Estimated by a model fitted to DFT

According to estimated r2SCAN+rVV10, cubic Au(110) on cubic Rb2Se(111) (remark: this method failed a lab check: work of separation) has a work of separation of 0.66 J/m².
According to estimated r2SCAN+rVV10, trigonal Ge2Sb2Te5(0001) on cubic C(111) has a work of separation of 1.5 J/m².
At the estimated r2SCAN+rVV10 level, hexagonal Be(0001) on rhombohedral RbDyS2(11-20) (remark: this method failed a lab check: work of separation) shows a work of separation of 1.11 J/m².
At the estimated r2SCAN+rVV10 level, orthorhombic ZrPtGe(100) on hexagonal Nb2GaC(0001) shows a work of separation of 4.06 J/m².
At the estimated r2SCAN+rVV10 level, cubic CdTe(100) on cubic HfPdSn(110) shows a work of separation of 1.62 J/m².
According to estimated r2SCAN+rVV10, cubic LaSb(100) on tetragonal TiGa3(001) has a work of separation of 1.54 J/m².
At the estimated r2SCAN+rVV10 level, cubic LaPd3(100) on cubic NiAl(110) shows a work of separation of 3.37 J/m².
At the estimated r2SCAN+rVV10 level, orthorhombic PtSi(100) on orthorhombic HfSi(001) shows a work of separation of 2.81 J/m².
At the estimated r2SCAN+rVV10 level, Pm-3m SmRh(110) on P42/mnm V8N(100) shows a work of separation of 3.76 J/m².
According to estimated r2SCAN+rVV10, the interface between Pd(111) and HfN(110) (rock salt type) (remark: this method has passed no lab check, and failed one on pairs that react) has a work of separation of 4.21 J/m².
At the estimated r2SCAN+rVV10 level, Cmcm BaPd(010) on Pm-3m MgAu(110) shows a work of separation of 1.13 J/m².
According to estimated r2SCAN+rVV10, the interface between Co(0001) and TiAl-terminated Ti3AlC(111) (antiperovskite type) (remark: this method has passed no lab check, and failed one on pairs that react) has a work of separation of 4.65 J/m².
At the estimated r2SCAN+rVV10 level, Cmcm ZrSi2(010) on Fd-3m ZnAl2S4(100) (remark: this method failed a lab check: work of separation) shows a work of separation of 1.97 J/m².
At the estimated r2SCAN+rVV10 level, rhombohedral Ni3Se2(10-11) on hexagonal Co(0001) shows a work of separation of 2.25 J/m².
At the estimated r2SCAN+rVV10 level, Pm-3m TbZn(110) on I4/mcm Zr2Ni(110) shows a work of separation of 2.92 J/m².
According to estimated r2SCAN+rVV10, orthorhombic Zr3AlN(001) on cubic V3Sn(111) has a work of separation of 3.98 J/m².
At the estimated r2SCAN+rVV10 level, Fd-3m LiZn(110) on P4132 Nb3Al2C(110) shows a work of separation of 2.73 J/m².
According to estimated r2SCAN+rVV10, hexagonal RhTe(10-10) on tetragonal BaZrN2(001) (remark: this method failed a lab check: work of separation) has a work of separation of 0.64 J/m².
According to estimated r2SCAN+rVV10, orthorhombic AlO2H(100) on rhombohedral SbI3(0001) has a work of separation of 0.22 J/m².
According to estimated r2SCAN+rVV10, cubic SrHg(111) on cubic Al(100) has a work of separation of 1.58 J/m².
At the estimated r2SCAN+rVV10 level, rhombohedral CaCN2(01-12) on cubic K2Pt(110) shows a work of separation of 0.65 J/m².
At the estimated r2SCAN+rVV10 level, F-43m BeSe(110) on P4/nmm AcOBr(001) shows a work of separation of 0.18 J/m².
According to estimated r2SCAN+rVV10, F-43m InSb(110) on F-43m ScPdSb(110) has a work of separation of 1.77 J/m².
According to estimated r2SCAN+rVV10, cubic HoAs(100) on cubic NbFeSb(100) (remark: this method failed a lab check: work of separation) has a work of separation of 2.17 J/m².
According to estimated r2SCAN+rVV10, orthorhombic Ag3Sn(001) on tetragonal HfSiO4(110) (remark: this method failed a lab check: work of separation) has a work of separation of 0.45 J/m².
At the estimated r2SCAN+rVV10 level, cubic ScRh3(100) on cubic PbSe(100) (remark: this method failed a lab check: work of separation) shows a work of separation of 2.34 J/m².
At the estimated r2SCAN+rVV10 level, tetragonal PbTiO3(100) on orthorhombic LaScO3(100) shows a work of separation of 1.84 J/m².
According to estimated r2SCAN+rVV10, trigonal SnSe2(0001) on trigonal Ba3MgNb2O9(0001) has a work of separation of 0.47 J/m².
According to estimated r2SCAN+rVV10, P4/mmm NbIr(110) on P4/nmm BiOCl(001) (remark: this method failed a lab check: work of separation) has a work of separation of 1.05 J/m².
At the estimated r2SCAN+rVV10 level, monoclinic InTaO4(010) on orthorhombic Sr3SiO(010) shows a work of separation of 1.58 J/m².
At the estimated r2SCAN+rVV10 level, P21/m MoTe2(001) on P6/mmm NdGa2(0001) shows a work of separation of 1.7 J/m².
According to estimated r2SCAN+rVV10, hexagonal LaSeF(10-10) on cubic RbH(100) has a work of separation of 0.53 J/m².